crystal & space group & method & effective mass of electrons [m_e] \\
\hline
K2Li4Bi2Br3Cl9 & Cc & ML-r2SCAN+rVV10 & 1.47 \\
OsIn3O9 & C2/c, no. 15 & ML-r2SCAN & 3.3 \\
In24Te15As8Se5S4 & Pmm2, no. 25 & ML-r2SCAN+rVV10 & 0.124 \\
Ba2Na2Ag2BiP & P-31c, no. 163 & ML-r2SCAN+rVV10 & 0.231 \\
MgCdO2 & I-42d, no. 122 & ML-r2SCAN & 0.28 \\
Rb21AgO14F15 & P-1 & ML-r2SCAN & 18.6 \\
Cr2FeBiCl2O8 & P4/nmm, no. 129 & ML-r2SCAN & 5.6 \\
Tl3BaNi2F9 & P-3m1, no. 164 & ML-r2SCAN+U & 1.03 \\
Cs2MnSiTe4 & P2_1, no. 4 & ML-r2SCAN+rVV10 & 1.84 \\
La3ScSe6 & R-3, no. 148 & ML-r2SCAN+rVV10 & 3.6 \\
Ni3P2Se8 & P-3m1 & ML-r2SCAN & 0.63 \\
Cs2LiYF6 & Fm-3m, no. 225 & ML-r2SCAN & 0.57 \\
Mn7V5O16 & P-1 & ML-r2SCAN+U & 10.6 \\
CaMoO4 & P2_1/m, no. 11 & ML-r2SCAN & 3.3 \\
CsHoZnTe3 & Cmcm, no. 63 & ML-r2SCAN+rVV10 & 0.50 \\
Li3LuI6 & C2, no. 5 & ML-r2SCAN+rVV10 & 1.10 \\
C11H16N4O & P-1 & ML-r2SCAN+rVV10 & 5.9 \\
Tb2I3 & C2/m, no. 12 & ML-r2SCAN+rVV10 & 1.12 \\
LiUMnO5 & Ibam, no. 72 & ML-r2SCAN+U & 5.0 \\
CaSrAuSb & F-43m, no. 216 & ML-r2SCAN+rVV10 & 0.154 \\
NiAl2S4 & Imma, no. 74 & ML-r2SCAN+U & 1.13 \\
Y11FeAl20O48 & F222, no. 22 & ML-r2SCAN & 25.7 \\
Sn8I7BrCl8 & Cm, no. 8 & ML-r2SCAN+rVV10 & 0.64 \\
Si2As2H7 & P-1, no. 2 & ML-r2SCAN & 0.80 \\